Estimates from a network trained on simulations for possibly hypothetical materials (not first-principles results):

- cubic CaSe [Fm3̄m, cubic]: ML-r²SCAN and r²SCAN+rVV10 static dielectric constant 10.5
- CsSn2Cl5 [I4/mcm]: ML-r²SCAN and r²SCAN+rVV10 static dielectric constant 25.0
- triclinic CoF₅La [P1̄, triclinic]: ML-r2SCAN static dielectric constant 9.3
- tetragonal PbRb [I4₁/acd, tetragonal]: ML-r²SCAN and r²SCAN+rVV10 static dielectric constant 14.7
- monoclinic CrLiP₂S₆ [P2/c, monoclinic]: ML-r²SCAN+rVV10 and PBEsol+U static dielectric constant 9.8
- triclinic O₁₃Te₃Zr₂ [P1̄, triclinic]: ML-r²SCAN+U static dielectric constant 14.1
- Y2MgBe2Si2O10 [P21/c]: ML-HSE06 static dielectric constant 10.2
- AgNO4 [C2/c]: ML-r2SCAN static dielectric constant 6.18
- monoclinic AgCaKO₅Y₂ [P2₁/c, monoclinic]: ML-r2SCAN static dielectric constant 12.9
- triclinic BLa₃O₃S₃ [P1̄, triclinic]: ML-r2SCAN static dielectric constant 16.2
- Na8Y3Sc4InSe16 [P21]: ML-r²SCANh static dielectric constant 15.8
- monoclinic Ca₃Cu₂O₃₈P₁₀Pb₂Zr₃ [P2/m, monoclinic]: ML-r2SCAN static dielectric constant 13.3
- trigonal Ba₂S₃Sr [P3̄m1, trigonal]: ML-r²SCAN and r²SCAN+rVV10 static dielectric constant 11.8
- tetragonal ordered Mg₀.₈Cd₀.₂Te [I4̄, tetragonal]: ML-r²SCAN and r²SCAN+rVV10 static dielectric constant 7.8
- monoclinic O₆SbSmSr₂ [P2₁/c, monoclinic]: ML-r2SCAN static dielectric constant 17.4
- hexagonal AsCuMg [P6₃mc, hexagonal]: ML-r²SCANh static dielectric constant 23.7
- trigonal Be₂P₂Sr [P3̄m1, trigonal]: ML-r2SCAN static dielectric constant 14.0
- orthorhombic FNa₂O₃P [P2₁2₁2₁, orthorhombic]: ML-r2SCAN static dielectric constant 5.25
- orthorhombic CaMg₅P₄ [Pnnm, orthorhombic]: ML-r2SCAN static dielectric constant 17.0
- SrIn3FeAgS7 [Cm]: ML-r²SCAN and r²SCAN+rVV10 static dielectric constant 14.2
- rhombohedral O₆PrSr₂Ta [R3m, rhombohedral]: ML-r2SCAN static dielectric constant 26.2
- orthorhombic AuSTl [Cmcm, orthorhombic]: ML-r²SCAN and r²SCAN+rVV10 static dielectric constant 18.5
- triclinic As₂BaCdO₇ [P1̄, triclinic]: ML-r2SCAN static dielectric constant 10.4
- SrTaCl7 [P21/m]: ML-r2SCAN static dielectric constant 8.4
- C3H5ClN2O [P21/c]: ML-r²SCAN and r²SCAN+rVV10 static dielectric constant 4.31
- tetragonal LaNiO₅Ta [P4/nmm, tetragonal]: ML-r2SCAN static dielectric constant 25.2
- orthorhombic AsFrH₂O₄ [Fdd2, orthorhombic]: ML-r2SCAN static dielectric constant 6.34
- monoclinic GeO₇V₂ [P2₁/c, monoclinic]: ML-r²SCAN and r²SCAN+rVV10 static dielectric constant 10.2
- monoclinic BrO₃ScSr₂ [P2/c, monoclinic]: ML-r2SCAN static dielectric constant 14.2
- LiH2PO4 [P42/m]: ML-r²SCANh static dielectric constant 4.48
- monoclinic Ca₂SeTe₃Zn₂ [C2, monoclinic]: ML-HSEsol static dielectric constant 8.5
- triclinic F₄Nd₃O₁₆TmW₄ [P1, triclinic]: ML-r2SCAN static dielectric constant 11.1